CsAgS$_{6}$ (space group P$\bar{1}$) | ML-r²SCAN+SOC | linear spin-splitting coefficient of the conduction band: 0.000 eV Å
Cs$_{2}$AgYH$_{6}$ (space group P$\bar{1}$) | ML-r²SCAN+SOC | linear spin-splitting coefficient of the conduction band: 0.000 eV Å
C$_{15}$H$_{11}$NO$_{3}$Se (space group P$\bar{1}$) | ML-r²SCAN+SOC | linear spin-splitting coefficient of the conduction band: 0.000 eV Å
AgIn3P2Se2 (space group P-4m2) | ML-r²SCAN+SOC | linear spin-splitting coefficient of the conduction band: 0.172 eV Å
CsAgMgBr$_{4}$ (space group P2$_{1}$/m) | ML-r²SCAN+SOC | linear spin-splitting coefficient of the conduction band: 0.000 eV Å
cesium hexafluoroscandate (space group P2$_{1}$/c) | ML-r²SCAN+SOC | linear spin-splitting coefficient of the conduction band: 0.000 eV Å
YIn$_{3}$O$_{6}$ (space group Ia$\bar{3}$) | ML-r²SCAN+SOC | linear spin-splitting coefficient of the conduction band: 0.000 eV Å
CsCl-type potassium bromide | ML-r²SCAN+SOC | linear spin-splitting coefficient of the conduction band: 0.000 eV Å
KNaBeV$_{2}$O$_{7}$ (space group P2$_{1}$/c) | ML-r²SCAN+SOC | linear spin-splitting coefficient of the conduction band: 0.000 eV Å
MgThMo$_{3}$O$_{12}$ (space group P6$_{3}$/m) | ML-r²SCAN+SOC | linear spin-splitting coefficient of the conduction band: 0.000 eV Å
Ca$_{3}$Y$_{4}$O$_{9}$ (space group R32) | ML-r²SCAN+SOC | linear spin-splitting coefficient of the conduction band: 0.059 eV Å
Mo3S7F4 (space group P21/c) | ML-r²SCAN+SOC | linear spin-splitting coefficient of the conduction band: 0.000 eV Å
Na$_{3}$Zn$_{4}$(PO$_{4}$)$_{3}$(TeO$_{3}$) (space group P6$_{3}$) | ML-r²SCAN+SOC | linear spin-splitting coefficient of the conduction band: 0.084 eV Å
Ba$_{2}$Na$_{3}$NiP$_{3}$O$_{12}$ (space group P2$_{1}$) | ML-r²SCAN+SOC | linear spin-splitting coefficient of the conduction band: 0.062 eV Å
BeAl$_{4}$S$_{7}$ (space group C2) | ML-r²SCAN+SOC | linear spin-splitting coefficient of the conduction band: 0.057 eV Å
Sr2BiRhO6 (space group C2/m) | ML-r²SCAN+SOC | linear spin-splitting coefficient of the conduction band: 0.000 eV Å
LiYSiO$_{4}$ (space group P2$_{1}$/c) | ML-r²SCAN+SOC | linear spin-splitting coefficient of the conduction band: 0.000 eV Å
Nd$_{2}$HfBO$_{2}$N$_{3}$ (space group Pnma) | ML-r²SCAN+SOC | linear spin-splitting coefficient of the conduction band: 0.000 eV Å
Li$_{6}$Nb$_{2}$O$_{7}$ (space group P$\bar{1}$) | ML-r²SCAN+SOC | linear spin-splitting coefficient of the conduction band: 0.000 eV Å
NaIr(SeO$_{4}$)$_{2}$ (space group C2/m) | ML-r²SCAN+SOC | linear spin-splitting coefficient of the conduction band: 0.000 eV Å
Ag$_{8}$InAl$_{7}$S$_{16}$ (space group I$\bar{4}$) | ML-r²SCAN+SOC | linear spin-splitting coefficient of the conduction band: 0.051 eV Å
Li$_{2}$PtH$_{4}$ (space group I4/mmm) | ML-r²SCAN+SOC | linear spin-splitting coefficient of the conduction band: 0.000 eV Å
IrBrF$_{2}$ (space group C2/m) | ML-r²SCAN+SOC | linear spin-splitting coefficient of the conduction band: 0.000 eV Å
C$_{12}$H$_{7}$Cl$_{3}$Se (space group P$\bar{1}$) | ML-r²SCAN+SOC | linear spin-splitting coefficient of the conduction band: 0.000 eV Å
Na6YSc3I6Br12 (space group P2/m) | ML-r²SCAN+SOC | linear spin-splitting coefficient of the conduction band: 0.000 eV Å
Na$_{3}$Sr$_{3}$Tl$_{3}$Br$_{8}$Cl$_{4}$ (space group C2) | ML-r²SCAN+SOC | linear spin-splitting coefficient of the conduction band: 0.287 eV Å
potassium hexabromoselenate (space group P4/mnc) | ML-r²SCAN+SOC | linear spin-splitting coefficient of the conduction band: 0.000 eV Å
CsLi$_{3}$S$_{2}$ (space group C2/m) | ML-r²SCAN+SOC | linear spin-splitting coefficient of the conduction band: 0.000 eV Å
TeSeF$_{2}$ (space group Pnna) | ML-r²SCAN+SOC | linear spin-splitting coefficient of the conduction band: 0.000 eV Å
Rb$_{3}$Sc(BO$_{3}$)$_{2}$ (space group P$\bar{3}$m1) | ML-r²SCAN+SOC | linear spin-splitting coefficient of the conduction band: 0.000 eV Å
RbVF$_{6}$ (space group P$\bar{3}$1c) | ML-r²SCAN+SOC | linear spin-splitting coefficient of the conduction band: 0.000 eV Å
potassium zinc fluoride (space group P2$_{1}$) | ML-r²SCAN+SOC | linear spin-splitting coefficient of the conduction band: 0.054 eV Å